Estimates from a network trained on simulations for known or invented materials:

We ran ML-r²SCAN on CaZnSi10 (Pmmm) and found that its plasma frequency ωp is 3.2 eV.

We ran ML-r²SCAN on ZrBi2H22C10O9 (P31c) and found that its electronic contribution to the dielectric constant from r2SCAN is 2.9.